Within ML-r2SCAN with HSE06 band edges, a substitutional vanadium impurity at the Sn site in tetragonal Ba-Sn compound Ba3Sn2 [P4_32_12, #96] (in the growth regime where the defect forms most readily) (remark: further charges may be stable) is found to have a formation energy with Fermi level at valence band top (charge +2) of 2.0 eV.

monoclinic Mg-Ag-Ga compound Mg2Ag3Ga8 [C2/m, #12] was studied in ML-r²SCAN, where its unscreened plasma energy of free electrons equals 5.4 eV.